Ca2MgTiO5 (Ima2) | ML-r2SCAN+U | ε∞ 3.96
Cs₂AgInP₂ (Ibam, No. 72) | ML-r²SCAN | ε∞ (r2SCAN) 7.58
YAsS3 (Pnma) | ML-r2SCAN and r2SCAN+rVV10 | ε∞ 7.61
bismuth sulfide (R3̄m, No. 166) | ML-r²SCAN | ε∞ (r2SCAN) 11.7
Y₃AlS₆ (Cmc2₁, No. 36) | ML-HSE06 | ε∞ 5.45
La₃In₅O₁₂ (Pm, No. 6) | ML-r2SCANh | ε∞ 4.26
iridium disulfide (Pnma, No. 62) | ML-r2SCAN and HSE06 | ε∞ 13.0
Cs₂NaGeF₆ (Immm, No. 71) | ML-HSE06 | ε∞ 2.23
RbAgF₃ (Ibca, No. 73) | ML-r2SCAN+U and HSE06 | ε∞ 3.02
Mg₆Sb₂PN (Fm3̄m, No. 225) | ML-r²SCAN | ε∞ (r2SCAN) 12.4
Mg9As4P2O24 (P21/c) | ML-HSE06 | ε∞ 2.71
Rb₃La₇O₉Te₃ (P6₃, No. 173) | ML-r²SCAN | ε∞ (r2SCAN) 4.75
MgAl₂GeAs₄ (Pmn2₁, No. 31) | ML-r²SCAN | ε∞ (r2SCAN) 9.1
AlAg₂RhF₁₁ (R3̄, No. 148) | ML-HSE06 | ε∞ 5.35
MgVAs₄O₁₂ (P1̄, No. 2) | ML-HSE06 | ε∞ 3.29
SrAg₂Te₂ (P3̄m1, No. 164) | ML-r²SCAN | ε∞ 7.70
MnNbTe (F-43m) | ML-r²SCAN | ε∞ (r2SCAN) 25.9
Ga₃Se₄ (P1̄, No. 2) | ML-r²SCAN | ε∞ (r2SCAN) 6.34
scandium tellurite (Pnma, No. 62) | ML-HSE06 | ε∞ 3.94
Li₂TlV₆AgO₁₇ (Cm, No. 8) | ML-r²SCAN | ε∞ 4.90
Mg₈Cd₈O₁₅S (P1, No. 1) | ML-r²SCAN | ε∞ 4.07
Cs₄SCl₂ (I4₁/amd, No. 141) | ML-r²SCAN | ε∞ 2.71
Tl2VO4 (P21/m) | ML-r²SCAN | ε∞ 4.72
Li₆CrF₈ (I4/mmm, No. 139) | ML-HSE06 | ε∞ 2.05
C₁₃H₁₁FO₄ (P1̄, No. 2) | ML-HSE06 | ε∞ 2.81
Na₂TiNbSi₂O₈(NO₄) (Cc, No. 9) | ML-PBE0 | ε∞ 2.92
ordered Sr₀.₂₅Ca₀.₇₅S (P4/mmm, No. 123) | ML-r²SCAN | ε∞ (r2SCAN) 4.49
CaYCuSe3 (P21/m) | ML-HSE06 | ε∞ 6.35
HfMg₂Ge₃Au₂O₁₃ (R3̄, No. 148) | ML-HSE06 | ε∞ 3.72
LaTaON2 (I212121) | ML-HSE06 | ε∞ 8.1
antimony trisulfide (R3̄m, No. 166) | ML-r2SCAN and r2SCAN+rVV10 | ε∞ 16.5
Ca₅V₂O₁₂ (C2, No. 5) | ML-PBEsol+U | ε∞ 4.15